Rough figures, taken from calculations and perturbed at random.

What does approximate HSE06 hybrid DFT give for the segregation energy (from the interior of In0.5Ga0.5As) of Zn in place of Ga or In at the interface of In0.5Ga0.5As on InP(001) (1.43×10¹⁴ per cm²)? 0.01 eV.
The approximate r2SCAN meta-GGA functional places the upper bound on the migration barrier (within the (0 0 1) plane) for migration of the Ar interstitial in ordered crystalline IGZO (q=0) at 1.4 eV.
Our approximate PBE0 estimate of the transition level above valence band (-1/-2) for Al on Si's site next to Sn on Si's site in alpha-quartz SiO2 (P3221) (remark: some electrons of Al_Si–Sn_Si(-2) may be the host's own) is about 7.60 eV.
The binding energy (positive if they attract) (between neutral defects) that approximate HSE06 hybrid DFT assigns to a pair made of Ga replacing Zr and Cl replacing O in monoclinic zirconium dioxide (P2$_1$/c) is 5.80 eV.
Approximate r2SCAN+rVV10 with HSE06 band edges | the 2D heterostructure PbFI/HfSe$_2$ | electron barrier from the lower sheet into the upper | 0.34 eV
The transition level above valence band (+2/+1) for a pair made of an interstitial H atom and Zn replacing Al in corundum (aluminum oxide), according to approximate HSE06 hybrid DFT, is about 0.09 eV.
As for a pair made of Ti replacing Al and Ga replacing Al in alpha-aluminum oxide, the lowest energy found relative to the nearest pair (charge +1, 3.85 Å apart) with approximate r2SCAN meta-GGA comes out at 0.1 eV.
Estimated energy relative to the main interface site (in place of Ga, in the interior of In0.5Ga0.5As) for Mg incorporated on Ga or In sites at the In$_{0.5}$Ga$_{0.5}$As/InP(001) heterojunction interface (impurity sheet density 1.43×10¹⁴ cm⁻²) (approximate r2SCAN meta-GGA): about -0.10 eV.
If approximate HSE06 hybrid DFT is used for migration of the Mg interstitial in β-gallium(III) oxide (q=+2), the resulting migration barrier (along [0 1 0]) is 0.13 eV.
According to approximate HSE06 hybrid DFT, the energy relative to the main interface site (in place of Ga, in the interior of In0.25Ga0.75As) for Si incorporated on Ga or In sites at the In$_{0.25}$Ga$_{0.75}$As/GaAs(001) heterojunction interface (impurity sheet density 1.56×10¹⁴ cm⁻²) equals about -0.06 eV.
Entry for F on O's site next to Sn on Ga's site in InGaZnO4 (P2/m, an ordered alloy): approximate HSE06 hybrid DFT metastable transition level above valence band (+1/0) = about 2.8 eV.
Note that the approximate HSE06 hybrid DFT segregation energy (from the interior of Si) for the Si$_{0.75}$Ge$_{0.25}$/Si(110) heterojunction with Na incorporated interstitially at the interface (impurity sheet density 1.19×10¹⁴ cm⁻²) (remark: the alloy is an ordered stand-in) is -0.12 eV.
Approximate r2SCAN meta-GGA migration barrier (in all three dimensions) for migration of the B interstitial in zinc-blende ZnS (q=-1): about 0.90 eV.
Note on 1L-WSSe (Se side down) in contact with Ni(111): unrelaxed work of separation with approximate r2SCAN+rVV10 is 0.6 J/m².
